Crystal  Theory  Remark  Density [g/cm³]
amorphous S56Se44  ML-r2SCAN+rVV10  a learned potential made the glass  3.0
amorphous silver-germanium-sulfur (48 at.% Ag, 29 at.% Ge and 23 at.% S)  ML-r2SCAN+rVV10  a learned potential made the glass  6.8
amorphous zinc-zirconium-sulfur (19 at.% Zn, 16 at.% Zr and 65 at.% S)  ML-r2SCAN+rVV10  a learned potential made the glass  3.7
amorphous Al91Te9 oxide  ML-r2SCAN+rVV10  a learned potential made the glass  3.5
amorphous Ta16.8Hf15La4.7O32.4N31.1  ML-r2SCAN+rVV10  a learned potential made the glass  9.2
amorphous silicon-tellurium-selenium (4 at.% Si, 44 at.% Te and 52 at.% Se)  ML-r2SCAN+rVV10  a learned potential made the glass  4.9
cobalt-sodium-zirconium glass (76 at.% Co, 16 at.% Na and 8 at.% Zr)  ML-DFT-r2SCAN  a learned potential made the glass  6.7
amorphous Mg35Sn33La32 oxide  ML-r2SCAN+rVV10  a learned potential made the glass  5.6
zirconium-lead-boron glass (64 at.% Zr, 7 at.% Pb and 29 at.% B)  ML-DFT-r2SCAN  a learned potential made the glass  6.7
amorphous Sr62Mg22Zr16 oxide  ML-r2SCAN+rVV10  a learned potential made the glass  4.4
amorphous Hf44Al36Zr14Ga6 oxynitride with 12% N  ML-r2SCAN+rVV10  a learned potential made the glass  6.9
amorphous Si51W49 oxynitride with 64% N  ML-r2SCAN+rVV10  a learned potential made the glass  6.2
amorphous Co72Cr11Zr14Si3  ML-DFT-r2SCAN  a learned potential made the glass  8.1
amorphous molybdenum-silicon-phosphorus (22 at.% Mo, 71 at.% Si and 7 at.% P)  ML-DFT-r2SCAN  a learned potential made the glass  4.9
cobalt-tantalum-copper glass (81 at.% Co, 11 at.% Ta and 8 at.% Cu)  ML-DFT-r2SCAN  a learned potential made the glass  10.3
amorphous (Al0.94B0.06)2O3  ML-r2SCAN+rVV10  a learned potential made the glass  3.1
amorphous germanium-tellurium-selenium (7 at.% Ge, 79 at.% Te and 14 at.% Se)  ML-r2SCAN+rVV10  a learned potential made the glass  5.5
amorphous gallium-indium-silicon-tellurium (22 at.% Ga, 10 at.% In, 30 at.% Si and 38 at.% Te)  ML-r2SCAN+rVV10  a learned potential made the glass  4.9
amorphous La-Hf-Sc-O (cation ratio La:Hf:Sc = 57:37:6)  ML-r2SCAN+rVV10  a learned potential made the glass  7.2
amorphous Li57Si20Zn15Se8 oxide  ML-r2SCAN+rVV10  a learned potential made the glass  3.2
amorphous Sn67Ni20Y13 oxide  ML-r2SCAN+rVV10  a learned potential made the glass  6.3
amorphous (Ge0.7Hf0.3)O2  ML-r2SCAN+rVV10  a learned potential made the glass  5.4
amorphous Zn80P20 oxide  ML-r2SCAN+rVV10  a learned potential made the glass  4.8
amorphous Si-Mg-B-O (cation ratio Si:Mg:B = 53:39:8)  ML-r2SCAN+rVV10  a learned potential made the glass  2.6
amorphous zirconium-oxygen (21 at.% Zr and 79 at.% O)  ML-DFT-r2SCAN  a learned potential made the glass  5.0
amorphous Al41B27Sr28Si4 oxide  ML-r2SCAN+rVV10  a learned potential made the glass  3.2
amorphous Hf-Y-Zr-O (cation ratio Hf:Y:Zr = 69:20:11)  ML-r2SCAN+rVV10  a learned potential made the glass  8.3
zirconium-gallium-cobalt glass (56 at.% Zr, 39 at.% Ga and 5 at.% Co)  ML-DFT-r2SCAN  a learned potential made the glass  6.7
amorphous Ti-Ba-Nb-O (cation ratio Ti:Ba:Nb = 46:29:25)  ML-r2SCAN+rVV10  a learned potential made the glass  4.6
amorphous Ta-Bi-Ge-O (cation ratio Ta:Bi:Ge = 51:47:2)  ML-r2SCAN+rVV10  a learned potential made the glass  8.2
amorphous germanium-tellurium-selenium-sulfur (35 at.% Ge, 26 at.% Te, 17 at.% Se and 22 at.% S)  ML-r2SCAN+rVV10  a learned potential made the glass  4.3
amorphous (Nb0.54Ta0.46)2O5  ML-r2SCAN+rVV10  a learned potential made the glass  5.6